Surrogate-model predictions

With surrogate r²SCAN+rVV10, we obtain for P63/mmc Cd(10-10) on P63/mmc Pt2B(10-10) a work of separation of 2.36 J/m². Calculations on tetragonal CuAlSe2 (110) covered by rhombohedral PtTe (0001) with surrogate r²SCAN+rVV10 (remark: this method failed a lab check: work of separation) yield a work of separation of 0.3 J/m². Calculations on Pt3Sn (111) on top of Al2O3 (100) (β-gallia type) with surrogate r²SCAN+rVV10 (remark: this method failed a lab check: a work of adhesion's change between two substrates) yield a work of separation of 0.6 J/m². Calculations on tetragonal CuGaSe2 (110) covered by cubic ScPdSb (110) with surrogate r²SCAN+rVV10 yield a work of separation of 1.16 J/m². Calculations on cubic YZn (110) covered by tetragonal Sn (110) with surrogate r²SCAN+rVV10 yield a work of separation of 2.07 J/m². With surrogate r²SCAN+rVV10, we obtain for cubic LiBr (100) covered by hexagonal Zr (0001) (remark: this method failed a lab check: work of separation) a work of separation of 0.57 J/m². With surrogate r²SCAN+rVV10, we obtain for orthorhombic CaBr2 (110) covered by orthorhombic FeAl3Si2 (110) (remark: this method failed a lab check: work of separation) a work of separation of 0.45 J/m². Calculations on orthorhombic RuGa2 (010) covered by hexagonal BaAgSb (0001) with surrogate r²SCAN+rVV10 yield a work of separation of 1.05 J/m². Calculations on rutile IrO2 (100) covered by hexagonal Ta4AlC3 (0001) with surrogate r²SCAN+rVV10 yield a work of separation of 5.25 J/m². Calculations on P6222 TaGe2(0001) on C2/c Nb2O5(100) with surrogate r²SCAN+rVV10 (remark: this method failed a lab check: work of separation) yield a work of separation of 1.51 J/m². With surrogate r²SCAN+rVV10, we obtain for orthorhombic SrSnO3 (010) covered by hexagonal AuSn (10-10) (remark: this method failed a lab check: work of separation) a work of separation of 1.19 J/m². With surrogate r²SCAN+rVV10, we obtain for monoclinic CoGe (110) covered by cubic ScAs (100) a work of separation of 1.96 J/m². With surrogate r²SCAN+rVV10, we obtain for monoclinic Ta2Te3 (20-1) covered by trigonal Zr5Te6 (10-11) a work of separation of 0.36 J/m². Calculations on orthorhombic BaAg2 (011) covered by CsCl-type HoHg (110) with surrogate r²SCAN+rVV10 yield a work of separation of 1.43 J/m². Calculations on rhombohedral Ga3PO7 (11-20) covered by orthorhombic KO (110) with surrogate r²SCAN+rVV10 yield a work of separation of 1.57 J/m². Calculations on pyrochlore La2Sn2O7 (100) covered by rhombohedral NdAlO3 (01-12) with surrogate r²SCAN+rVV10 yield a work of separation of 3.17 J/m².